Estimated by a model fitted to DFT

crystal; case; functional; migration enthalpy [eV]
SiC; diffusing Mo interstitials carrying total charge +4, 3C; estimated HSE06; 3.27